Rough figures, taken from calculations and perturbed at random

formula; system; method; transition level for +1/0 relative to the VBM [eV]
monoclinic HfO2; V_O defect immediately neighbouring the W_Hf substitutional defect; approximate HSE06; 3.56